Learned estimates of DFT results for possibly hypothetical materials (not calculations):

1. Cu4WO5 (space group Cm, No. 8): ML-r²SCAN electron effective mass m* 1.45 m0
2. Mg2In2Te5 (space group P-3m1, No. 164), vacant indium site (VIn), in the growth that favours it most: ML-r2SCAN with HSE06 band edges (remark: further charges may be stable) midgap formation energy 0.82 eV